Formula  Space group  Functional  E_f [eV per atom]
Mg5O3  Immm  ML-DFT (r2SCAN)  -2.07
BaSr7Sc4Nb4O24  P-4  ML-PBE0  -3.26
Mg2Pd3O8  P6_3mc  ML-DFT (r2SCAN)  -1.27
As2MgSiSe3S  Fddd  ML-r²SCAN+rVV10  -0.55